Surrogate-model predictions

Compound	Method	Remark	Work of separation [J/m²]
P63/mmc Ru(0001) on Cmc21 Si2N2O(100)	ML-estimated r2SCAN+rVV10	this method failed a lab check: work of separation	2.73
F-43m YPtSb(110) on P21/m HfSe3(001)	ML-estimated r2SCAN+rVV10	-	0.98
cubic MgS (100)/orthorhombic antiperovskite Ba3GeO (010) interface	ML-estimated r2SCAN+rVV10	-	0.77
rhombohedral MgTiO3 (01-12)/M'-GdTaO4 (001) interface	ML-estimated r2SCAN+rVV10	-	2.47